Surrogate-model predictions for real and hypothetical materials (not calculations)

junction between β-Al<sub>0.25</sub>In<sub>0.25</sub>Ga<sub>1.5</sub>O<sub>3</sub> and β-Al<sub>1.25</sub>In<sub>0.5</sub>Ga<sub>0.25</sub>O<sub>3</sub> (substrate: β-AlGaO<sub>3</sub>(−201)) by an ML model of a dielectric-dependent hybrid with spin–orbit coupling (remark: this method failed a lab check) => conduction band offset (β-Al<sub>1.25</sub>In<sub>0.5</sub>Ga<sub>0.25</sub>O<sub>3</sub> relative to β-Al<sub>0.25</sub>In<sub>0.25</sub>Ga<sub>1.5</sub>O<sub>3</sub>) 0.48 eV
junction between Ag<sub>0.5</sub>K<sub>0.5</sub>NbO<sub>3</sub> and Sr<sub>0.5</sub>Ba<sub>0.5</sub>TiO<sub>3</sub> (substrate: AgNbO<sub>3</sub>(001)) by an ML model of a dielectric-dependent hybrid with spin–orbit coupling (remark: this method failed a lab check) => conduction band offset (Ba<sub>0.5</sub>Sr<sub>0.5</sub>TiO<sub>3</sub> relative to K<sub>0.5</sub>Ag<sub>0.5</sub>NbO<sub>3</sub>) 0.50 eV
β-Al0.5Ga1.5O3/β-Al1.25In0.25Ga0.5O3 on β-Al1.5In0.5O3(001) by an ML model of a dielectric-dependent hybrid with spin–orbit coupling (remark: this method failed a lab check) => conduction band offset (β-Al<sub>1.25</sub>In<sub>0.25</sub>Ga<sub>0.5</sub>O<sub>3</sub> relative to β-Al<sub>0.5</sub>Ga<sub>1.5</sub>O<sub>3</sub>) 0.27 eV
β-Al0.5Ga1.5O3/β-Al0.75In0.5Ga0.75O3 on β-Al0.75Ga1.25O3(001) by an ML model of a dielectric-dependent hybrid with spin–orbit coupling (remark: this method failed a lab check) => conduction band offset (β-Al<sub>0.75</sub>In<sub>0.5</sub>Ga<sub>0.75</sub>O<sub>3</sub> relative to β-Al<sub>0.5</sub>Ga<sub>1.5</sub>O<sub>3</sub>) -0.43 eV
junction between KTaO<sub>3</sub> and PbTi<sub>0.25</sub>Hf<sub>0.75</sub>O<sub>3</sub> (substrate: SrTiO<sub>3</sub>(001)) by an ML model of a dielectric-dependent hybrid with spin–orbit coupling (remark: this method failed a lab check) => conduction band offset (PbHf<sub>0.75</sub>Ti<sub>0.25</sub>O<sub>3</sub> relative to KTaO<sub>3</sub>) 0.39 eV
BaTiO3/Ba0.5Ca0.5TiO3 on SrTiO3(001) by an ML model of a dielectric-dependent hybrid with spin–orbit coupling (remark: this method failed a lab check) => conduction band offset (Ba<sub>0.5</sub>Ca<sub>0.5</sub>TiO<sub>3</sub> relative to BaTiO<sub>3</sub>) 0.03 eV
junction between β-Ga<sub>1.5</sub>Al<sub>0.5</sub>O<sub>3</sub> and β-In<sub>0.25</sub>Al<sub>0.75</sub>GaO<sub>3</sub> (substrate: β-Al<sub>1.25</sub>Ga<sub>0.75</sub>O<sub>3</sub>(−201)) by an ML model of a dielectric-dependent hybrid with spin–orbit coupling (remark: this method failed a lab check) => conduction band offset (β-Al<sub>0.75</sub>In<sub>0.25</sub>GaO<sub>3</sub> relative to β-Al<sub>0.5</sub>Ga<sub>1.5</sub>O<sub>3</sub>) 0.11 eV
junction between β-Al<sub>1.5</sub>In<sub>0.25</sub>Ga<sub>0.25</sub>O<sub>3</sub> and β-Al<sub>0.5</sub>In<sub>0.25</sub>Ga<sub>1.25</sub>O<sub>3</sub> (substrate: β-Al<sub>0.75</sub>In<sub>0.5</sub>Ga<sub>0.75</sub>O<sub>3</sub>(010)) by an ML model of a dielectric-dependent hybrid with spin–orbit coupling (remark: this method failed a lab check) => conduction band offset (β-Al<sub>0.5</sub>In<sub>0.25</sub>Ga<sub>1.25</sub>O<sub>3</sub> relative to β-Al<sub>1.5</sub>In<sub>0.25</sub>Ga<sub>0.25</sub>O<sub>3</sub>) -0.69 eV
junction between Pb<sub>0.5</sub>Ca<sub>0.5</sub>HfO<sub>3</sub> and AgNbO<sub>3</sub> (substrate: Y<sub>0.5</sub>Bi<sub>0.5</sub>LuO<sub>3</sub>(001)) by an ML model of a dielectric-dependent hybrid with spin–orbit coupling (remark: this method failed a lab check) => conduction band offset (AgNbO<sub>3</sub> relative to Ca<sub>0.5</sub>Pb<sub>0.5</sub>HfO<sub>3</sub>) -2.39 eV
junction between Y<sub>0.5</sub>La<sub>0.5</sub>ScO<sub>3</sub> and KNb<sub>0.75</sub>Ta<sub>0.25</sub>O<sub>3</sub> (substrate: LSAT(001)) by an ML model of a dielectric-dependent hybrid with spin–orbit coupling (remark: this method failed a lab check) => conduction band offset (KTa<sub>0.25</sub>Nb<sub>0.75</sub>O<sub>3</sub> relative to La<sub>0.5</sub>Y<sub>0.5</sub>ScO<sub>3</sub>) -3.40 eV
junction between β-In<sub>0.5</sub>Al<sub>1.5</sub>O<sub>3</sub> and β-Ga<sub>0.5</sub>Al<sub>1.5</sub>O<sub>3</sub> (substrate: β-Ga<sub>2</sub>O<sub>3</sub>(001)) by an ML model of a dielectric-dependent hybrid with spin–orbit coupling (remark: this method failed a lab check) => conduction band offset (β-Al<sub>1.5</sub>Ga<sub>0.5</sub>O<sub>3</sub> relative to β-Al<sub>1.5</sub>In<sub>0.5</sub>O<sub>3</sub>) 0.44 eV
β-In0.25Ga1.75O3/β-Al1.25In0.25Ga0.5O3 on β-Al0.25Ga1.75O3(−201) by an ML model of a dielectric-dependent hybrid with spin–orbit coupling (remark: this method failed a lab check) => conduction band offset (β-Al<sub>1.25</sub>In<sub>0.25</sub>Ga<sub>0.5</sub>O<sub>3</sub> relative to β-In<sub>0.25</sub>Ga<sub>1.75</sub>O<sub>3</sub>) 0.82 eV
YScO3/AgTa0.25Nb0.75O3 on K0.5Na0.5NbO3(001) by an ML model of a dielectric-dependent hybrid with spin–orbit coupling (remark: this method failed a lab check) => conduction band offset (AgTa<sub>0.25</sub>Nb<sub>0.75</sub>O<sub>3</sub> relative to YScO<sub>3</sub>) -3.52 eV
junction between Ag<sub>0.5</sub>K<sub>0.5</sub>TaO<sub>3</sub> and CaGeO<sub>3</sub> (substrate: SrTiO<sub>3</sub>(001)) by an ML model of a dielectric-dependent hybrid with spin–orbit coupling (remark: this method failed a lab check) => conduction band offset (CaGeO<sub>3</sub> relative to K<sub>0.5</sub>Ag<sub>0.5</sub>TaO<sub>3</sub>) -0.09 eV
junction between Pb<sub>0.5</sub>Sr<sub>0.5</sub>SnO<sub>3</sub> and AgNb<sub>0.75</sub>Ta<sub>0.25</sub>O<sub>3</sub> (substrate: Ca<sub>0.5</sub>Pb<sub>0.5</sub>Sn<sub>0.5</sub>Ti<sub>0.5</sub>O<sub>3</sub>(001)) by an ML model of a dielectric-dependent hybrid with spin–orbit coupling (remark: this method failed a lab check) => conduction band offset (AgTa<sub>0.25</sub>Nb<sub>0.75</sub>O<sub>3</sub> relative to Sr<sub>0.5</sub>Pb<sub>0.5</sub>SnO<sub>3</sub>) -0.89 eV
junction between Ca<sub>0.5</sub>Ba<sub>0.5</sub>TiO<sub>3</sub> and Ba<sub>0.5</sub>Ca<sub>0.5</sub>Sn<sub>0.25</sub>Ge<sub>0.75</sub>O<sub>3</sub> (substrate: SrTiO<sub>3</sub>(001)) by an ML model of a dielectric-dependent hybrid with spin–orbit coupling (remark: this method failed a lab check) => conduction band offset (Ba<sub>0.5</sub>Ca<sub>0.5</sub>Sn<sub>0.25</sub>Ge<sub>0.75</sub>O<sub>3</sub> relative to Ba<sub>0.5</sub>Ca<sub>0.5</sub>TiO<sub>3</sub>) -1.04 eV
NaSbO3/Sr0.5Ca0.5TiO3 on BaTiO3(001) by an ML model of a dielectric-dependent hybrid with spin–orbit coupling (remark: this method failed a lab check) => conduction band offset (Sr<sub>0.5</sub>Ca<sub>0.5</sub>TiO<sub>3</sub> relative to NaSbO<sub>3</sub>) 1.52 eV
junction between β-Al<sub>1.25</sub>In<sub>0.25</sub>Ga<sub>0.5</sub>O<sub>3</sub> and β-Ga<sub>0.5</sub>Al<sub>1.5</sub>O<sub>3</sub> (substrate: β-Al<sub>1.25</sub>In<sub>0.25</sub>Ga<sub>0.5</sub>O<sub>3</sub>(−201)) by an ML model of a dielectric-dependent hybrid with spin–orbit coupling (remark: this method failed a lab check) => conduction band offset (β-Al<sub>1.5</sub>Ga<sub>0.5</sub>O<sub>3</sub> relative to β-Al<sub>1.25</sub>In<sub>0.25</sub>Ga<sub>0.5</sub>O<sub>3</sub>) 0.46 eV
β-Al0.5In0.25Ga1.25O3/β-AlIn0.5Ga0.5O3 on β-Al1.5Ga0.5O3(001) by an ML model of a dielectric-dependent hybrid with spin–orbit coupling (remark: this method failed a lab check) => conduction band offset (β-AlIn<sub>0.5</sub>Ga<sub>0.5</sub>O<sub>3</sub> relative to β-Al<sub>0.5</sub>In<sub>0.25</sub>Ga<sub>1.25</sub>O<sub>3</sub>) -0.14 eV
junction between KNbO<sub>3</sub> and NaSb<sub>0.5</sub>Ta<sub>0.5</sub>O<sub>3</sub> (substrate: YScO<sub>3</sub>(001)) by an ML model of a dielectric-dependent hybrid with spin–orbit coupling (remark: this method failed a lab check) => conduction band offset (NaTa<sub>0.5</sub>Sb<sub>0.5</sub>O<sub>3</sub> relative to KNbO<sub>3</sub>) 1.55 eV
PbTiO3/Ba0.5Pb0.5TiO3 on AgNbO3(001) by an ML model of a dielectric-dependent hybrid with spin–orbit coupling (remark: this method failed a lab check) => conduction band offset (Ba<sub>0.5</sub>Pb<sub>0.5</sub>TiO<sub>3</sub> relative to PbTiO<sub>3</sub>) -0.07 eV
junction between β-Al<sub>1.25</sub>In<sub>0.5</sub>Ga<sub>0.25</sub>O<sub>3</sub> and β-Al<sub>1.25</sub>In<sub>0.25</sub>Ga<sub>0.5</sub>O<sub>3</sub> (substrate: β-Al<sub>1.25</sub>In<sub>0.25</sub>Ga<sub>0.5</sub>O<sub>3</sub>(010)) by an ML model of a dielectric-dependent hybrid with spin–orbit coupling (remark: this method failed a lab check) => conduction band offset (β-Al<sub>1.25</sub>In<sub>0.25</sub>Ga<sub>0.5</sub>O<sub>3</sub> relative to β-Al<sub>1.25</sub>In<sub>0.5</sub>Ga<sub>0.25</sub>O<sub>3</sub>) 0.39 eV
junction between β-Al<sub>0.75</sub>In<sub>0.5</sub>Ga<sub>0.75</sub>O<sub>3</sub> and β-Al<sub>1.25</sub>In<sub>0.25</sub>Ga<sub>0.5</sub>O<sub>3</sub> (substrate: β-AlIn<sub>0.5</sub>Ga<sub>0.5</sub>O<sub>3</sub>(010)) by an ML model of a dielectric-dependent hybrid with spin–orbit coupling (remark: this method failed a lab check) => conduction band offset (β-Al<sub>1.25</sub>In<sub>0.25</sub>Ga<sub>0.5</sub>O<sub>3</sub> relative to β-Al<sub>0.75</sub>In<sub>0.5</sub>Ga<sub>0.75</sub>O<sub>3</sub>) 0.73 eV
junction between KNbO<sub>3</sub> and PbTiO<sub>3</sub> (substrate: LSAT(001)) by an ML model of a dielectric-dependent hybrid with spin–orbit coupling (remark: this method failed a lab check) => conduction band offset (PbTiO<sub>3</sub> relative to KNbO<sub>3</sub>) 0.59 eV
junction between β-AlGaO<sub>3</sub> and β-Ga<sub>2</sub>O<sub>3</sub> (substrate: β-Al<sub>0.5</sub>In<sub>0.5</sub>GaO<sub>3</sub>(010)) by an ML model of a dielectric-dependent hybrid with spin–orbit coupling (remark: this method failed a lab check) => conduction band offset (β-Ga<sub>2</sub>O<sub>3</sub> relative to β-AlGaO<sub>3</sub>) -1.00 eV
junction between Pb<sub>0.5</sub>Sr<sub>0.5</sub>SnO<sub>3</sub> and PbSnO<sub>3</sub> (substrate: KTaO<sub>3</sub>(001)) by an ML model of a dielectric-dependent hybrid with spin–orbit coupling (remark: this method failed a lab check) => conduction band offset (PbSnO<sub>3</sub> relative to Sr<sub>0.5</sub>Pb<sub>0.5</sub>SnO<sub>3</sub>) -0.25 eV
junction between β-Ga<sub>1.25</sub>Al<sub>0.75</sub>O<sub>3</sub> and β-Al<sub>1.25</sub>In<sub>0.25</sub>Ga<sub>0.5</sub>O<sub>3</sub> (substrate: β-Al<sub>0.5</sub>Ga<sub>1.5</sub>O<sub>3</sub>(010)) by an ML model of a dielectric-dependent hybrid with spin–orbit coupling (remark: this method failed a lab check) => conduction band offset (β-Al<sub>1.25</sub>In<sub>0.25</sub>Ga<sub>0.5</sub>O<sub>3</sub> relative to β-Al<sub>0.75</sub>Ga<sub>1.25</sub>O<sub>3</sub>) -0.07 eV
junction between CaSnO<sub>3</sub> and SrTi<sub>0.5</sub>Sn<sub>0.5</sub>O<sub>3</sub> (substrate: SrTiO<sub>3</sub>(001)) by an ML model of a dielectric-dependent hybrid with spin–orbit coupling (remark: this method failed a lab check) => conduction band offset (SrSn<sub>0.5</sub>Ti<sub>0.5</sub>O<sub>3</sub> relative to CaSnO<sub>3</sub>) 0.62 eV
junction between β-In<sub>0.5</sub>Al<sub>0.5</sub>GaO<sub>3</sub> and β-In<sub>0.25</sub>Al<sub>0.75</sub>GaO<sub>3</sub> (substrate: β-Al<sub>1.5</sub>In<sub>0.5</sub>O<sub>3</sub>(−201)) by an ML model of a dielectric-dependent hybrid with spin–orbit coupling (remark: this method failed a lab check) => conduction band offset (β-Al<sub>0.75</sub>In<sub>0.25</sub>GaO<sub>3</sub> relative to β-Al<sub>0.5</sub>In<sub>0.5</sub>GaO<sub>3</sub>) 0.39 eV
junction between Pb<sub>0.5</sub>Ca<sub>0.5</sub>ZrO<sub>3</sub> and Ba<sub>0.5</sub>Ca<sub>0.5</sub>Zr<sub>0.75</sub>Ge<sub>0.25</sub>O<sub>3</sub> (substrate: Ba<sub>0.5</sub>Sr<sub>0.5</sub>Zr<sub>0.75</sub>Hf<sub>0.25</sub>O<sub>3</sub>(001)) by an ML model of a dielectric-dependent hybrid with spin–orbit coupling (remark: this method failed a lab check) => conduction band offset (Ba<sub>0.5</sub>Ca<sub>0.5</sub>Zr<sub>0.75</sub>Ge<sub>0.25</sub>O<sub>3</sub> relative to Ca<sub>0.5</sub>Pb<sub>0.5</sub>ZrO<sub>3</sub>) -0.05 eV
junction between SrSn<sub>0.5</sub>Hf<sub>0.5</sub>O<sub>3</sub> and PbZrO<sub>3</sub> (substrate: LaGaO<sub>3</sub>(001)) by an ML model of a dielectric-dependent hybrid with spin–orbit coupling (remark: this method failed a lab check) => conduction band offset (PbZrO<sub>3</sub> relative to SrHf<sub>0.5</sub>Sn<sub>0.5</sub>O<sub>3</sub>) -2.12 eV
junction between β-Ga<sub>1.5</sub>In<sub>0.5</sub>O<sub>3</sub> and β-Ga<sub>1.75</sub>In<sub>0.25</sub>O<sub>3</sub> (substrate: β-Al<sub>0.25</sub>In<sub>0.25</sub>Ga<sub>1.5</sub>O<sub>3</sub>(010)) by an ML model of a dielectric-dependent hybrid with spin–orbit coupling (remark: this method failed a lab check) => conduction band offset (β-In<sub>0.25</sub>Ga<sub>1.75</sub>O<sub>3</sub> relative to β-In<sub>0.5</sub>Ga<sub>1.5</sub>O<sub>3</sub>) 0.24 eV